Machine-learning estimates, not calculations

When a complex of a F atom occupying a Si site and Zn on the Si site in beta-SiC is calculated with ML-predicted HSE06 (remark: shallow levels aren't counted), the ε(+1/0) − E_V is 1.1 eV.